Neural-network predictions for possibly hypothetical materials.

CaTi6InPb2N3 (P2_1/m, no. 11)
functional: ML-r2SCAN
resistivity at 300 K: 47 μΩ cm

Ni3PtPb4 (P4/mmm, no. 123)
functional: ML-r2SCAN
resistivity at 300 K: 19 μΩ cm

SrCdMg (C2/m, no. 12)
functional: ML-r2SCAN
resistivity at 300 K: 26 μΩ cm

W3TaC4 (Pm-3m, no. 221)
functional: ML-PBEsol with spin–orbit coupling
resistivity at 300 K: 21 μΩ cm

Y3TeO7 (Cmcm, no. 63)
functional: ML-PBEsol
resistivity at 300 K: 93 μΩ cm

Ca2PdInGaAs3 (Cc, no. 9)
functional: ML-PBEsol
resistivity at 300 K: 99 μΩ cm

Cr8AsN7 (I4/mmm)
functional: ML-PBEsol
resistivity at 300 K: 57 μΩ cm

HoBeP4 (Cmmm, no. 65)
functional: ML-r2SCAN
resistivity at 300 K: 28 μΩ cm

BaAsN (C2/m, no. 12)
functional: ML-PBEsol
resistivity at 300 K: 61 μΩ cm

Ti2V3N4 (C2/m, no. 12)
functional: ML-r2SCAN
resistivity at 300 K: 59 μΩ cm

Zr5NbBi6C9 (I-4m2, no. 119)
functional: ML-r2SCAN
resistivity at 300 K: 31 μΩ cm

ZrVB2 (Amm2)
functional: ML-r2SCAN
resistivity at 300 K: 24 μΩ cm

Sc2IrCu2 (I4/mmm, no. 139)
functional: ML-PBEsol
resistivity at 300 K: 12 μΩ cm

Zr3InB (Cmcm, no. 63)
functional: ML-r2SCAN
resistivity at 300 K: 49 μΩ cm

DyScIrAg (F-43m, no. 216)
functional: ML-r2SCAN
resistivity at 300 K: 17 μΩ cm

Sc5SiO4 (I4/m, no. 87)
functional: ML-r2SCAN
resistivity at 300 K: 35 μΩ cm

Sr5La2Ta8Ag6O28 (Im-3)
functional: ML-r2SCAN
resistivity at 300 K: 29 μΩ cm

ZrRu2O5 (Cmcm)
functional: ML-PBEsol
resistivity at 300 K: 72 μΩ cm

CrGeON (P4/nmm, no. 129)
functional: ML-r2SCAN
resistivity at 300 K: 25 μΩ cm

Y12Hf8Si6Ge9Pd5 (F222, no. 22)
functional: ML-PBEsol with spin–orbit coupling
resistivity at 300 K: 120 μΩ cm

Sc3AlSi2 (Immm, no. 71)
functional: ML-r2SCAN
resistivity at 300 K: 29 μΩ cm

Co2RhTe6 (C2/m)
functional: ML-r2SCAN
resistivity at 300 K: 51 μΩ cm

AlTi3N5 (Pbam, no. 55)
functional: ML-PBEsol
resistivity at 300 K: 59 μΩ cm

Sr3Pd4In2 (C2/m)
functional: ML-r2SCAN
resistivity at 300 K: 21 μΩ cm